Surrogate-model predictions

1. diamond cubic Si, Ge-Ag pair (Ge$_{Si}$–Ag$_{Si}$): surrogate HSE06 complex binding energy for neutral pair from neutral constituents (energy released on pairing) 0.11 eV
2. monoclinic HfO2 in P21/c, Se on O's site next to Ta on Hf's site: ML-estimated HSE06 (remark: shallow levels aren't counted) charge-state transition level (+/0) referenced to the VBM 4.38 eV
3. α-quartz GeO$_2$ in No. 152, migration of the H interstitial, q=-1: ML-estimated HSE06 migration barrier 0.71 eV
4. GaAs in F-43m, C migration by the interstitial mechanism, zinc-blende, charge +2: ML-r²SCAN migration barrier 1 eV
5. theta-Al$_2$O$_3$, Cu-Si pair (Cu$_{i}$–Si$_{Al}$): ML-predicted HSE06 (remark: shallow levels aren't counted) charge-state transition level (4+/3+) referenced to the VBM 0.06 eV
6. ZrHfO$_4$ in No. 7, zirconium–hafnium divacancy (Va$_{Zr}$–Va$_{Hf}$), an ordered alloy: ML-estimated HSE06 complex binding energy for neutral pair from neutral constituents (energy released on pairing) 1.33 eV
7. Si2N2O in Cmc21, Ba on Si's site next to O on N's site: ML-HSE06 (remark: shallow levels aren't counted) charge-state transition level (0/-) referenced to the VBM 1.81 eV
8. monoclinic Ga$_2$O$_3$, Li-Mo pair (Li$_{i}$–Mo$_{Ga}$): ML-estimated HSE06 complex binding energy for Mo$_{Ga}$ (q = +2) + Li$_{i}$ (q = +1) -> (Mo$_{Ga}$–Li$_{i}$) (q = +3) (energy released on pairing) -0.71 eV
9. β-SiC, H-S pair (H$_{i}$–S$_{C}$): ML-estimated HSE06 complex binding energy for neutral pair from neutral constituents (energy released on pairing) 2.41 eV
10. MoS2 in P63/mmc, Bi migration by the interstitial mechanism, bulk 2H, charge +1: ML-predicted r²SCAN migration barrier 1.26 eV
11. ZnGaInO$_4$ in No. 10, Ge-Fe pair (Ge$_{In}$–Fe$_{Ga}$), an ordered alloy: ML-estimated HSE06 complex binding energy for neutral pair from neutral constituents (energy released on pairing) 0.59 eV
12. c-BAs, Ni-vacancy pair (Ni$_{i}$–Va$_{As}$): surrogate HSE06 (remark: shallow levels aren't counted) charge-state transition level (0/-) referenced to the VBM 1.01 eV
13. wurtzite GaN in No. 186, Ga-Se pair (Ga$_{i}$–Se$_{N}$): estimated HSE06 complex binding energy for Se$_{N}$ (q = +1) + Ga$_{i}$ (q = +1) + e⁻ -> (Se$_{N}$–Ga$_{i}$) (q = +1) (energy released on pairing) -0.18 eV
14. rhombohedral AlLaO$_3$ in No. 167, migration of the As interstitial, q=+1: surrogate HSE06 migration barrier 1.47 eV
15. wurtzite AlN in P63mc, C on Al's site next to interstitial Li: surrogate HSE06 complex binding energy for C$_{Al}$ (q = -3) + Li$_{i}$ (q = -1) -> (C$_{Al}$–Li$_{i}$) (q = -4) (energy released on pairing) 3.91 eV
16. HfSiO$_4$ in No. 141, Si-F pair (Si$_{Hf}$–F$_{O}$): estimated HSE06 (remark: shallow levels aren't counted) charge-state transition level (0/-) under the CBM 2.43 eV
17. C in No. 227, Mn-Fe pair (Mn$_{i}$–Fe$_{i}$): ML-estimated HSE06 complex binding energy for Fe$_{i}$ (q = +1) + Mn$_{i}$ (q = +2) -> (Fe$_{i}$–Mn$_{i}$) (q = +3) (energy released on pairing) -0.73 eV
18. 2H-WSe$_2$, complex of interstitial vanadium and Hf substituting for W: ML-HSE06 complex binding energy for n-type limit, E$_F$ = E$_c$ (energy released on pairing) 0.98 eV
19. diamond-cubic Ge in Fd-3m, P on Ge's site next to Ti on Ge's site: ML-predicted HSE06 complex binding energy for P$_{Ge}$ (q = +1) + Ti$_{Ge}$ (q = 0) -> (P$_{Ge}$–Ti$_{Ge}$) (q = +1) (energy released on pairing) 0.24 eV
20. MgO in Fm-3m, B migration by the vacancy mechanism, rock-salt, on Mg's site, paired with a vacancy of Mg, charge -1: surrogate HSE06 migration barrier 2.14 eV
21. alpha-quartz SiO$_2$ in No. 154, N-F pair (N$_{i}$–F$_{i}$): surrogate HSE06 complex binding energy for F$_{i}$ (q = -1) + N$_{i}$ (q = +1) -> (F$_{i}$–N$_{i}$) (q = 0) (energy released on pairing) 2.6 eV
22. rutile TiO$_2$ in No. 136, S-Li pair (S$_{O}$–Li$_{Ti}$): ML-predicted HSE06 complex binding energy for Li$_{Ti}$ (q = -3) + S$_{O}$ (q = +2) -> (Li$_{Ti}$–S$_{O}$) (q = -1) (energy released on pairing) 0.89 eV
23. BN in No. 216, Fe-O pair (Fe$_{i}$–O$_{N}$): ML-predicted HSE06 (remark: shallow levels aren't counted) charge-state transition level (2+/+) referenced to the VBM 2.59 eV
24. wurtzite BeO in No. 186, vacancy-mediated Ge diffusion on the Be sublattice, q=0: surrogate r²SCAN migration barrier 2.67 eV
25. monoclinic ZrO$_2$ in No. 14, P-Mg pair (P$_{O}$–Mg$_{Zr}$): ML-predicted HSE06 (remark: shallow levels aren't counted) charge-state transition level (7+/5+) referenced to the VBM 0.64 eV
26. Si3N4 in P63/m, vanadium migration by the interstitial mechanism, β-phase, charge +1: ML-estimated r²SCAN migration barrier 0.58 eV
27. rhombohedral YOF in No. 166, migration of the Ru interstitial, q=+1: ML-r²SCAN migration barrier 2.13 eV
28. bixbyite In$_2$O$_3$, Re-Ga pair (Re$_{In}$–Ga$_{In}$): ML-estimated HSE06 (remark: shallow levels aren't counted) charge-state transition level (4+/3+) referenced to the VBM 1.34 eV